Machine-learning estimates, not calculations

cubic TiIr3(100)/hexagonal Ti(10-10) junction | ML-r2SCAN+rVV10 | interfacial work of separation: 6.26 J m-2
hexagonal Be(10-11)/tetragonal Cu2ZnSiTe4(110) junction | ML-r2SCAN+rVV10 (remark: this method failed a lab check: work of separation) | interfacial work of separation: 1.06 J m-2
orthorhombic TaNi3(001)/orthorhombic YGe3(001) junction | ML-r2SCAN+rVV10 | interfacial work of separation: 3.27 J m-2
hexagonal WC(10-11)/monoclinic MoO2(10-1) junction | ML-r2SCAN+rVV10 | interfacial work of separation: 2.68 J m-2
hexagonal Zr5Ge3(10-10)/cubic TiCoSb(110) junction | ML-r2SCAN+rVV10 (remark: this method failed a lab check: work of separation) | interfacial work of separation: 3.19 J m-2
cubic LaZn(111)/CsCl-type HoHg(110) junction | ML-r2SCAN+rVV10 | interfacial work of separation: 1.99 J m-2
Pm-3m TmIn3(111) on Pm-3m TiRe(100) | ML-r2SCAN+rVV10 | interfacial work of separation: 3.38 J m-2
cubic TiN(100)/tetragonal TiAl(110) junction | ML-r2SCAN+rVV10 | interfacial work of separation: 2.04 J m-2
hexagonal La10Si8O3(10-10)/tetragonal MgF2(101) junction | ML-r2SCAN+rVV10 (remark: this method failed a lab check: work of separation) | interfacial work of separation: 0.93 J m-2
tetragonal Zr2Ni(211)/cubic V3Ge(110) junction | ML-r2SCAN+rVV10 | interfacial work of separation: 4.21 J m-2
film of Al3Sc(111) on LaPO4(001) | ML-r2SCAN+rVV10 (remark: this method failed a lab check: a work of adhesion's change between two substrates) | interfacial work of separation: 0.83 J m-2
face-centered cubic Ni(100)/cubic Bi4Si3O12(100) junction | ML-r2SCAN+rVV10 (remark: this method failed a lab check: work of separation) | interfacial work of separation: 1.54 J m-2
cubic YbHg(110)/cubic Cs2PtCl6(110) junction | ML-r2SCAN+rVV10 (remark: this method failed a lab check: work of separation) | interfacial work of separation: 1.58 J m-2
film of Sr(001) on TiC(110) | ML-r2SCAN+rVV10 (remark: this method has passed no lab check, and failed one on pairs that react) | interfacial work of separation: 2.21 J m-2
Fm-3m CeO2(110) on Pm-3m KMgF3(110) | ML-r2SCAN+rVV10 | interfacial work of separation: 0.86 J m-2
hexagonal NiAs(10-11)/monoclinic Nb6C5(11-1) junction | ML-r2SCAN+rVV10 | interfacial work of separation: 3.39 J m-2
face-centered cubic Ni(111)/Ruddlesden-Popper Ba2ZrS4(001) junction | ML-r2SCAN+rVV10 (remark: this method failed a lab check: work of separation) | interfacial work of separation: 1.37 J m-2
I4/m Ti5Se4(110) on Pmmn Cu3Al(100) | ML-r2SCAN+rVV10 | interfacial work of separation: 1.43 J m-2
orthorhombic Sr2SnS4(010)/rhombohedral CsGeI3(11-20) junction | ML-r2SCAN+rVV10 | interfacial work of separation: 0.32 J m-2
hexagonal YGa2(0001)/cubic Fe(110) junction | ML-r2SCAN+rVV10 | interfacial work of separation: 3.32 J m-2
hexagonal Sm(0001)/cubic CoSi2(111) junction | ML-r2SCAN+rVV10 | interfacial work of separation: 3.96 J m-2
hexagonal Ru(10-10)/hexagonal InGaO3(0001) junction | ML-r2SCAN+rVV10 (remark: this method failed a lab check: work of separation) | interfacial work of separation: 1.79 J m-2
monoclinic MoO2(100)/CdSb-type ZnAs(001) junction | ML-r2SCAN+rVV10 (remark: this method failed a lab check: work of separation) | interfacial work of separation: 0.71 J m-2
cubic BaO(100)/perovskite KTaO3(110) junction | ML-r2SCAN+rVV10 | interfacial work of separation: 0.59 J m-2
α-W(110)/orthorhombic BaCl2(100) junction | ML-r2SCAN+rVV10 (remark: this method failed a lab check: work of separation) | interfacial work of separation: 0.77 J m-2
fluorite-type DyH2(110)/cubic VN(100) junction | ML-r2SCAN+rVV10 | interfacial work of separation: 1.76 J m-2
cubic V3Ge(110)/tetragonal Zr2Ni(110) junction | ML-r2SCAN+rVV10 | interfacial work of separation: 4.02 J m-2
trigonal Sb2Te(0001)/tetragonal Pd4S(001) junction | ML-r2SCAN+rVV10 | interfacial work of separation: 2.23 J m-2
Pm-3m YbHg(100) on Fm-3m LiBr(100) | ML-r2SCAN+rVV10 (remark: this method failed a lab check: work of separation) | interfacial work of separation: 0.52 J m-2
cubic PtAl(110)/α-ZnAl2S4(110) junction | ML-r2SCAN+rVV10 (remark: this method failed a lab check: work of separation) | interfacial work of separation: 1.17 J m-2
Im-3m Ta(110) on Fm-3m HfO2(111) | ML-r2SCAN+rVV10 (remark: this method failed a lab check: work of separation) | interfacial work of separation: 1.91 J m-2
Fm-3m CaSe(100) on R-3m KSmS2(10-14) | ML-r2SCAN+rVV10 | interfacial work of separation: 0.94 J m-2